# Learned estimates of DFT results

* Br10 Cd6 I8 Na6 Te9 [R-3]: ML-r²SCAN+rVV10 electron density of states mass 2.49 m_e